Surrogate-model predictions for materials that may not exist (not simulated directly):

ML-r2SCAN+rVV10 predicts that NbZnBiAu2F18 (C2/m, no. 12) has a rigidity modulus of 12.5 GPa. ML-DFT (r2SCAN) predicts that the Hf_Si–Si_Hf double antisite in HfSiS (P4/nmm, no. 129) (charge: 0) has a total energy change on exchanging the positions of two nearby atoms of 5.31 eV. ML-HSE06 + SOC predicts that the CdSe–MgSe heterointerface, pseudomorphic on ZnTe(001) (remark: this method failed a lab check) has a conduction band offset ΔE_c (positive if lower in CdSe) of 1.28 eV. ML-r2SCAN+U predicts that RaSr3Mn4O12 (P-6m2) has a conduction-band effective mass of 4.2 mₑ. ML-r2SCAN+rVV10 predicts that SrSi6N8(010)/AlTaO4(001) (remark: this method failed a lab check) has a separation work of 2.32 J/m2. ML-r2SCAN with hybrid band edges gives amorphous La0.6B0.4O1.5 on a 4H-SiC substrate (remark: a learned potential made the glass; this method failed a lab check) a conduction band offset (La0.6B0.4O1.5 minus 4H-SiC) of 1.08 eV. ML-hybrid DFT (HSE06) predicts that a (311) slab of ZnAl2O4 (Fd-3m, no. 227) (from the bulk band edges) has an ionization energy of 7.65 eV. ML-r2SCAN+rVV10 gives SiTaOxNy glass (Si:Ta = 55:45, O:N = 50:50) (remark: a learned potential made the glass) an energy of formation ΔE_f of -1.98 eV per atom. ML-DFT (r2SCAN) predicts that the (21-30) surface of CaO (P63mc) has a surface energy γ of 0.96 J/m2. an ML model of a learned potential predicts that SiLaYOxNy glass (Si:La:Y = 83:12:5, O:N = 81:19) has a mass density of 3.10 g/cm^3. ML-DFT (r2SCAN) predicts that crystalline ScZr/amorphous ZrO2 (remark: a learned potential made the glass; this method failed a lab check) has an eWF of 3.51 eV. ML-DFT (r2SCAN) gives GdSc3O6 (Ia-3, no. 206) a conduction-band effective mass of 1.11 mₑ. ML-DFT (r2SCAN) predicts that a (111) slab of CuPtS2 (Pmna, no. 53) has a surface energy γ of 0.74 J/m2. ML-DFT (r2SCAN) gives HfLa2Zn9 (Pm-3m) a plasma energy of 3.89 eV. ML-r2SCAN+rVV10 with HSE06 band edges predicts that Hf(0001) in contact with MgO(001) (rock salt type) has an E_c − E_F at the interface of 2.38 eV. ML-r2SCAN and r2SCAN+rVV10 gives ordered CdTe0.25Se0.75 (Pmm2, no. 25) a static dielectric constant ε_0 of 10.3. ML-r2SCAN with HSE06 band edges gives Li on Zn's site in Cu2ZnSiS4 (I-42m) (in the growth that favours it most) (remark: further charges may be stable) an energy of defect formation with the Fermi level at the gap centre of -0.39 eV. ML-DFT (r2SCAN) predicts that Sr2GaSbO6 (I4/m) has a static dielectric constant ε_0 of 17.6. ML-r2SCAN+rVV10 with HSE06 band edges gives CdBeTe2(100) [P-4m2] [zincblende (110)] with a MgO(100) overlayer, coincidence cell 3 a valence band offset ΔE_v (positive if lower in CdBeTe2) of -1.47 eV. ML-hybrid DFT (HSE06) gives NdYWO7 (Cm, no. 8) (remark: 4f levels left out) a predicted band gap of 4.45 eV. ML-DFT (r2SCAN) gives a Hf3Ge2/Si(001) stack, with Ca segregation an interfacial energy γ of 0.59 J/m2. ML-r2SCAN+rVV10 with HSE06 band edges gives the Td-WTe2–1L-MoSe2 interface (remark: this method failed a lab check) an E_c − E_F at the interface of 0.84 eV. ML-DFT (r2SCAN) gives a neutral boron vacancy (VB) in Ta5Ge3B (P6_3/mcm, no. 193) (B-rich regime) a formation energy E_f of 0.57 eV. ML-DFT (r2SCAN) predicts that Pd4Cu2Ag (Amm2) has a predicted band gap of 0.00 eV.